Surrogate-model predictions

- monoclinic HfO2 [P21/c], Be_Hf substitutional defect and one Fe atom in an interstitial position on neighbouring sites: estimated HSE06 binding energy (positive if they attract) (Be_Hf(-2) + Fe_i(0) → Be_Hf–Fe_i(-2)) 1.12 eV
- wurtzite GaN, complex of substitutional Hf on the Ga sublattice and an extra, interstitial H atom: surrogate HSE06 binding energy (Fermi level at mid-gap) -0.27 eV
- diamond, As_C-N_i pair: ML-predicted HSE06 fixed-charge binding energy for As_C(+1) + N_i(+1) → As_C–N_i(+2) -0.88 eV
- bixbyite In2O3, Na atom occupying an In site paired with Ti at an In site: ML-estimated HSE06 binding energy (positive if they attract) (Na_In(-2) + Ti_In(+1) → Na_In–Ti_In(-1)) 1.05 eV